compound; symmetry; case; method; remark; formation energy at the VBM for charge state -1 [eV]
rhombohedral HgInPS; R3m, no. 160; phosphorus-on-sulfur antisite (PS), defect formation energy minimized over growth conditions; ML-r2SCAN+rVV10 with HSE06 band edges; further charges may be stable; 1.37
Cu2ZnSnSeS3; P1; Ga on Zn's site, in the growth that favours it most; ML-r2SCAN with HSE06 band edges; further charges may be stable; 2.43
SrTaF7; P21/m; W on Ta's site, in the growth that favours it most; ML-r2SCAN with HSE06 band edges; further charges may be stable; 6.32
tetragonal cadmium silicon arsenide; I-42d, no. 122; indium on the cadmium site (InCd), defect formation energy minimized over growth conditions; ML-r2SCAN with HSE06 band edges; further charges may be stable; 2.93
Ag2In2Te3S; C2; N on S's site, in the growth that favours it most; ML-r2SCAN+rVV10 with HSE06 band edges; further charges may be stable; 3.49
rhombohedral Ca7Zr(BO3)6; R-3, no. 148; niobium on the zirconium site (NbZr), defect formation energy minimized over growth conditions; ML-r2SCAN with HSE06 band edges; further charges may be stable; 5.31
YIn2GaS6; P21/m; Hf on Y's site, in the growth that favours it most; ML-r2SCAN+rVV10 with HSE06 band edges; further charges may be stable; 3.83
Gd3NbO7; Cmcm; Ti on Nb's site, in the growth that favours it most; ML-r2SCAN with HSE06 band edges; further charges may be stable; 1.61
Rb2Te3; Cmc21; interstitial H, in the growth that favours it most; ML-r2SCAN+rVV10 with HSE06 band edges; further charges may be stable; 2.39
CaBi2Ta2O9; Cmc21; Sn on Bi's site, in the growth that favours it most; ML-r2SCAN with HSE06 band edges; further charges may be stable; 4.08
BiSe2; P21/c; As on Se's site, in the growth that favours it most; ML-r2SCAN+rVV10 with HSE06 band edges; further charges may be stable; 1.05
NbFeBeAl; F-43m; Zr on Al's site, in the growth that favours it most; ML-r2SCAN with HSE06 band edges; further charges may be stable; 3.58
monoclinic LiBeN; P21/c, no. 14; nickel on the beryllium site (NiBe), defect formation energy minimized over growth conditions; ML-r2SCAN with HSE06 band edges; further charges may be stable; 4.74
monoclinic strontium scandate; C2/m, no. 12; cobalt on the scandium site (CoSc), defect formation energy minimized over growth conditions; ML-r2SCAN+rVV10 with HSE06 band edges; further charges may be stable; 3.12
tetragonal Bi3O2S3; I4/mmm, no. 139; hydrogen in an interstitial position (H_i), defect formation energy minimized over growth conditions; ML-r2SCAN+rVV10 with HSE06 band edges; further charges may be stable; 2.64
SrB2O4; Pbcn; Li on Sr's site, in the growth that favours it most; ML-r2SCAN with HSE06 band edges; further charges may be stable; 4.09
orthorhombic Sb4Se3O3; Pmc21, no. 26; oxygen self-interstitial (O_i), defect formation energy minimized over growth conditions; ML-r2SCAN+rVV10 with HSE06 band edges; further charges may be stable; 2.22
hexagonal Cr3ZnAlS7; P63, no. 173; aluminum-on-zinc antisite (AlZn), defect formation energy minimized over growth conditions; ML-r2SCAN with HSE06 band edges; further charges may be stable; 3.00
cubic strontium sulphide; Fm-3m, no. 225; lithium on the strontium site (LiSr), defect formation energy minimized over growth conditions; ML-r2SCAN+rVV10 with HSE06 band edges; further charges may be stable; 2.28
rhombohedral La2BaGeO6; R-3, no. 148; oxygen vacancy (VO), defect formation energy minimized over growth conditions; ML-r2SCAN with HSE06 band edges; further charges may be stable; 7.02
hexagonal La3AgSiS7; P63, no. 173; aluminum on the silicon site (AlSi), defect formation energy minimized over growth conditions; ML-r2SCAN with HSE06 band edges; further charges may be stable; 0.92
orthorhombic RbNa2BO3; Pmmn, no. 59; strontium on the sodium site (SrNa), defect formation energy minimized over growth conditions; ML-r2SCAN with HSE06 band edges; further charges may be stable; 7.56
orthorhombic ZnBeTe2; Pmn21, no. 31; lithium on the zinc site (LiZn), defect formation energy minimized over growth conditions; ML-r2SCAN+rVV10 with HSE06 band edges; further charges may be stable; 0.75
FeSbS; P21/c; P on S's site, in the growth that favours it most; ML-r2SCAN with HSE06 band edges; further charges may be stable; 1.04
monoclinic calcium metaborate; P21/c, no. 14; fluorine on the oxygen site (FO), defect formation energy minimized over growth conditions; ML-r2SCAN with HSE06 band edges; further charges may be stable; 8.42
monoclinic hafnium trisulfide; P21/m, no. 11; hydrogen in an interstitial position (H_i), defect formation energy minimized over growth conditions; ML-r2SCAN+rVV10 with HSE06 band edges; further charges may be stable; 2.97
orthorhombic Lu2WO6; P212121, no. 19; magnesium on the lutetium site (MgLu), defect formation energy minimized over growth conditions; ML-r2SCAN with HSE06 band edges; further charges may be stable; 3.13
Cd2TiSiP4; I-4; Ti on Cd's site, in the growth that favours it most; ML-r2SCAN with HSE06 band edges; further charges may be stable; 3.40
YScO3; P63cm; Mg on Sc's site, in the growth that favours it most; ML-r2SCAN with HSE06 band edges; further charges may be stable; 2.22
monoclinic zinc pyrovanadate; C2/c, no. 15; nitrogen on the oxygen site (N_O), defect formation energy minimized over growth conditions; ML-r2SCAN with HSE06 band edges; further charges may be stable; 5.51
trigonal CdZnTe2; P3m1, no. 156; hydrogen in an interstitial position (H_i), defect formation energy minimized over growth conditions; ML-r2SCAN+rVV10 with HSE06 band edges; further charges may be stable; 2.89
monoclinic Sr2Bi2O2Se3; C2/m, no. 12; lithium on the strontium site (LiSr), defect formation energy minimized over growth conditions; ML-r2SCAN with HSE06 band edges; further charges may be stable; 0.86